Estimated by a model fitted to DFT

pyrochlore bismuth iridate (111) grown on B2 TiTc(111) by estimated r2SCAN+rVV10 -> ideal work of separation 4 J/m²
iron(110)/zinc blende-type silicon carbide (110) interface by estimated r2SCAN+rVV10 (remark: this method failed its lab check) -> ideal work of separation 3.9 J/m²
tetragonal Ag2BaGeS4(001) grown on cubic calcium selenide (100) by estimated r2SCAN+rVV10 -> ideal work of separation 0.4 J/m²
cubic cesium auride (100) grown on monoclinic alumina(100) by estimated r2SCAN+rVV10 -> ideal work of separation 0.3 J/m²
P63/mcm Hf5Si3(0001) on Fm-3m Co(100) by estimated r2SCAN+rVV10 -> ideal work of separation 4.3 J/m²
Cu3Au(111)/hafnium germanate (112) interface by estimated r2SCAN+rVV10 (remark: this method failed a lab check: a work of adhesion's change between two substrates) -> ideal work of separation 1.5 J/m²
I4/mcm CoSn2(101) on P21/c As2Se3(010) by estimated r2SCAN+rVV10 (remark: this method failed a lab check: work of separation) -> ideal work of separation 0.4 J/m²
L12 ScRh3(100) grown on tetragonal copper dialuminide (211) by estimated r2SCAN+rVV10 -> ideal work of separation 5 J/m²
titanium aluminide (101)/vanadium carbide (001) interface by estimated r2SCAN+rVV10 (remark: this method has passed no lab check, and failed one on pairs that react) -> ideal work of separation 3.2 J/m²
I4/mcm W2B(101) on Fm-3m Cs2TeCl6(100) by estimated r2SCAN+rVV10 (remark: this method failed a lab check: work of separation) -> ideal work of separation 0.5 J/m²
cubic ytterbium(111) grown on tetragonal tin(100) by estimated r2SCAN+rVV10 -> ideal work of separation 1.9 J/m²
Cmcm ZrGe2(010) on P42/nmc HfO2(001) by estimated r2SCAN+rVV10 (remark: this method failed a lab check: work of separation) -> ideal work of separation 1.4 J/m²
lithium(110)/Pt-terminated PtCoO2(0001) interface by estimated r2SCAN+rVV10 (remark: this method has passed no lab check, and failed one on pairs that react) -> ideal work of separation 3.8 J/m²
cubic zirconium carbide (100) grown on tetragonal copper tungsten sulfide (001) by estimated r2SCAN+rVV10 (remark: this method failed a lab check: work of separation) -> ideal work of separation 0.5 J/m²
cubic aluminum arsenide (110) grown on cubic barium magnesium tungstate (100) by estimated r2SCAN+rVV10 -> ideal work of separation 1.1 J/m²
Pm-3m VIr3(111) on Pm-3m LaZn(110) by estimated r2SCAN+rVV10 -> ideal work of separation 3.6 J/m²
tetragonal titanium trialuminide (001) grown on orthorhombic nickel monosilicide (001) by estimated r2SCAN+rVV10 -> ideal work of separation 3.4 J/m²
Fd-3m ScNi2(110) on P6/mmm TaB2(10-12) by estimated r2SCAN+rVV10 -> ideal work of separation 4.6 J/m²
orthorhombic Y3Ge5(001) grown on bcc chromium(100) by estimated r2SCAN+rVV10 -> ideal work of separation 3.2 J/m²
hexagonal thulium(10-11) grown on cubic YbHg(100) by estimated r2SCAN+rVV10 -> ideal work of separation 2.4 J/m²
R-3m RbNdS2(10-11) on F-43m GaN(110) by estimated r2SCAN+rVV10 -> ideal work of separation 0.5 J/m²
orthorhombic CaNb2O4(011) grown on tetragonal tin dioxide (110) by estimated r2SCAN+rVV10 -> ideal work of separation 2.3 J/m²
Fm-3m Pt(100) on Pnma CaZrO3(100) by estimated r2SCAN+rVV10 (remark: this method failed a lab check: work of separation) -> ideal work of separation 1.8 J/m²
Mn5Si3-type Y5Si3(0001) grown on cubic indium phosphide (111)A by estimated r2SCAN+rVV10 (remark: this method failed a lab check: work of separation) -> ideal work of separation 2.4 J/m²